Properties predicted by machine learning (not calculations)

ML-DFT-r2SCAN run on Li2TmHfZr3Sc (No. 12) finished: plasma frequency = 2.37 eV
ML-DFT-r2SCAN run on TlDy2Li3S5 (No. 63) finished: mean electron mass = 0.74 electron masses
ML-r²SCAN with HSE06 band edges run on ErPt3 on AlGaAs2 (001) (remark: this method failed a lab check; 4f levels left out) finished: electron barrier = 0.90 eV
ML-r²SCAN+rVV10 run on PdW7 (R-3m), (01-18) surface finished: work function = 4.81 eV
ML-HSE06 with spin–orbit coupling run on In0.4375Al0.5625As/AlSb on InAs(001) (remark: this method failed a lab check) finished: hole barrier from the first layer into the second = -0.38 eV
ML-DFT-r2SCAN run on Ca3Mg3In8 (No. 8) finished: predicted band gap = 0.00 eV
an ML model of a dielectric-dependent hybrid with spin–orbit coupling run on PbTi0.75Hf0.25O3/RbTaO3 heterostructure, coherently strained to (001)-oriented SrZrO3 (remark: this method failed a lab check) finished: electron barrier from the first layer into the second = 0.32 eV
ML-DFT-HSE06 run on a-Sr0.55Si0.45OxNy (N/(N+O) = 0.2) (remark: a learned potential made the glass) finished: predicted gap with tail states = 3.88 eV
ML-DFT-r2SCAN run on Rb3AgCdSb2 (No. 2) finished: bulk modulus = 14.6 GPa
ML-r²SCAN+rVV10 run on LiAlSi2N4 (No. 61), (001) slab finished: ionization potential = 5.56 eV
ML-r²SCAN+rVV10 run on Ni2HfTe4 (No. 121), neutral Va_Ni, Ni-rich chemical potentials finished: defect formation energy = 0.74 eV
ML-r²SCAN+U run on Sr3Mg2V4O14F2 (No. 160) finished: mean electron mass = 9.5 electron masses
ML-RPBE run on Gd2CoAl4Sn2 (No. 139), (001) slab finished: adsorption energy of H by RPBE = 0.30 eV
ML-r²SCAN0 run on Ti2Ag2Hg2PbF20 (No. 2) finished: static permittivity = 8.1
ML-DFT-r2SCAN run on Hf2TcIn (No. 123) finished: resistivity at 300 K = 20.7 μΩ cm
ML-DFT-r2SCAN run on Pt2FeTe (No. 139) finished: bulk modulus = 52 GPa
ML-r²SCAN+rVV10 on a learned potential's paths run on BeS (P3221), Be migration by the vacancy mechanism, charge: 2, path: the easiest finished: migration barrier = 1.06 eV
an ML model of a dielectric-dependent hybrid with spin–orbit coupling run on β-AlGaO3/β-In0.25Al0.75GaO3 heterostructure, coherently strained to (−201)-oriented β-Al0.5Ga1.5O3 (remark: this method failed a lab check) finished: electron barrier from the first layer into the second = -0.35 eV
ML-DFT-HSE06 run on Ga4GeO8 (No. 12), Si_Ga (remark: further charges may be stable) finished: transition level above valence band (+1/0) = 4.30 eV
ML-r²SCAN+rVV10 run on Bi12GeO20 (100) [I23] on AlGa3N4 (010) [Cm] [wurtzite (11-20)] (remark: this method failed a lab check) finished: work of separation = 1.57 J/m²
ML-DFT-HSE06 run on Sr2NbN3 (No. 15), W_Nb (remark: further charges may be stable) finished: transition level above valence band (+1/0) = 2.70 eV
ML-r²SCAN+rVV10 run on a-Se81Te19 (remark: a learned potential made the glass) finished: density = 4.59 g/cm³
ML-r²SCAN with HSE06 band edges run on ScSb on AlGaN2 (10-10) (remark: this method failed a lab check) finished: electron barrier = 1.66 eV
ML-DFT-r2SCAN run on Zn15OsTe16 (No. 1), (10-1) slab finished: surface energy = 0.35 J/m²